Machine-learning estimates, not calculations

We ran estimated r²SCAN+rVV10 on K₂SiF₆(111) with an AlAsO₄(0001) overlayer and found that its W_sep is 0.6 J m-2.

When Cmcm BaPd(010) on C2/m CuAl(001) is calculated with estimated r²SCAN+rVV10, the W_sep is 1.58 J m-2.

We ran estimated r²SCAN+rVV10 on YCrO₃(110) with a GeF₂(101) overlayer and found that its W_sep is 1.22 J m-2.

When Ni₃S₂(10-11) with a HfGe₂(010) overlayer is calculated with estimated r²SCAN+rVV10, the W_sep is 2.2 J m-2.

When Pd₇Se₂(001) with a Cu(100) overlayer is calculated with estimated r²SCAN+rVV10, the W_sep is 2.85 J m-2.

When ZrNi₃(0001) with a PrH₂(111) overlayer is calculated with estimated r²SCAN+rVV10, the W_sep is 2.38 J m-2.

When SrPd₅(11-21) with a Nb(110) overlayer is calculated with estimated r²SCAN+rVV10, the W_sep is 3.97 J m-2.

We ran estimated r²SCAN+rVV10 on HfMo₂(100) with a TiGa₃(112) overlayer and found that its W_sep is 4.37 J m-2.

When GeAsSe(001) with a ScS(100) overlayer is calculated with estimated r²SCAN+rVV10 (remark: this method failed a lab check: work of separation), the W_sep is 0.79 J m-2.

When Sr₃Sn₂O₇(100) with a PtGe₂(110) overlayer is calculated with estimated r²SCAN+rVV10 (remark: this method failed a lab check: work of separation), the W_sep is 0.96 J m-2.

We ran estimated r²SCAN+rVV10 on I-42d AgGaTe2(110) on P42/mnm GeO2(100) and found that its W_sep is 0.39 J m-2.

When BeTe(110) with a TaRu(111) overlayer is calculated with estimated r²SCAN+rVV10 (remark: this method failed a lab check: work of separation), the W_sep is 2.14 J m-2.

When YH₂(111) with a TiSi(001) overlayer is calculated with estimated r²SCAN+rVV10, the W_sep is 2.31 J m-2.

We ran estimated r²SCAN+rVV10 on Si₂N₂O(110) with a ZrC(100) overlayer (remark: this method failed a lab check: work of separation) and found that its W_sep is 1.72 J m-2.

We ran estimated r²SCAN+rVV10 on RbHoS₂(11-20) with a SrGa₄(101) overlayer (remark: this method failed a lab check: work of separation) and found that its W_sep is 1.02 J m-2.

We ran estimated r²SCAN+rVV10 on Si₂N₂O(110) with a TaSe₃(001) overlayer (remark: this method failed a lab check: work of separation) and found that its W_sep is 0.5 J m-2.

We ran estimated r²SCAN+rVV10 on RbErO₂(0001) with a NiSb(0001) overlayer (remark: this method failed a lab check: work of separation) and found that its W_sep is 0.48 J m-2.

When Nb₆C₅(11-1) with a V₃B₂(100) overlayer is calculated with estimated r²SCAN+rVV10, the W_sep is 4.73 J m-2.

We ran estimated r²SCAN+rVV10 on β-MoTe₂(001) with a hexagonal Co(0001) overlayer and found that its W_sep is 1.27 J m-2.

When Ti₃O(0001) with a NbSb₂(001) overlayer is calculated with estimated r²SCAN+rVV10, the W_sep is 3.84 J m-2.

We ran estimated r²SCAN+rVV10 on Cmcm BaPd(010) on R-3m B6As(10-11) (remark: this method failed a lab check: work of separation) and found that its W_sep is 1.67 J m-2.

We ran estimated r²SCAN+rVV10 on hexagonal Co(10-10) with a V₂B₃(111) overlayer and found that its W_sep is 3.9 J m-2.

We ran estimated r²SCAN+rVV10 on MgAl₂C₂(0001) with a Zr₃AlN(001) overlayer (remark: this method failed a lab check: work of separation) and found that its W_sep is 2.3 J m-2.

We ran estimated r²SCAN+rVV10 on Al₂O₃(0001) (corundum structure) with a Ca(111) overlayer (remark: this method failed a lab check: a work of adhesion's change between two substrates) and found that its W_sep is 1.65 J m-2.